Approximate values: calculated results with some random noise added.

Going by approximate HSE06, the energy at the Ge site in the second atomic layer of Si0.5Ge0.5 relative to the main interface site for Se in place of Ge or Si at the interface of Si0.5Ge0.5 on Ge(001) (1.55×10¹⁴ per cm²) (remark: the alloy is an ordered stand-in) should be -0.04 eV.
Approximate r2SCAN | S_Ge at the GaAs/Ge(001) heterointerface (1.55×10¹⁴ per cm²) | E(Ge site, interior of Ge) − E(main interface site) | 0.60 eV
Using approximate HSE06, we find that the energy relative to the main interface site (As site, third atomic layer of In0.5Ga0.5As) for bismuth occupying the arsenic site at the boundary between the In0.5Al0.5As layer and the underlying In0.5Ga0.5As(001) (1.44×10¹⁴ per cm²) is about 0.0 eV.
Using approximate HSE06, we find that the energy at the Ge site in the second atomic layer of Si0.5Ge0.5 relative to the main interface site for In in place of Ge or Si at the interface of Si0.5Ge0.5 on Si(111) (1.95×10¹⁴ per cm²) (remark: the alloy is an ordered stand-in) is 0.03 eV.
The relative energy (Si site in bulk-like Si0.25Ge0.75 vs. main interface site) obtained with approximate r2SCAN for Se_Ge or Se_Si at the Ge/Si0.25Ge0.75(001) heterointerface (1.59×10¹⁴ per cm²) (remark: the alloy is an ordered stand-in) is 0.2 eV.
As for C in place of As at the interface of In0.25Ga0.75As on GaAs(001) (1.56×10¹⁴ per cm²), the relative energy (As site in bulk-like GaAs vs. main interface site) with approximate r2SCAN comes out at 0.11 eV.
The predicted relative energy (As site in bulk-like GaAs vs. main interface site) for oxygen occupying the arsenic site at the boundary between the In0.25Ga0.75As layer and the underlying GaAs(001) (1.56×10¹⁴ per cm²), using approximate r2SCAN, is 0.28 eV.
Next is Sb in place of As at the interface of In0.5Al0.5As on In0.5Ga0.5As(001) (1.44×10¹⁴ per cm²), where approximate r2SCAN puts the relative energy (As site in bulk-like In0.5Ga0.5As vs. main interface site) at about 0.02 eV.
The energy at the Al site in the second atomic layer of In0.5Al0.5As relative to the main interface site that approximate r2SCAN assigns to substitutional Fe on the Al or In site at the In0.5Al0.5As/InP(001) heterointerface (1.43×10¹⁴ per cm²) is about 0.12 eV.
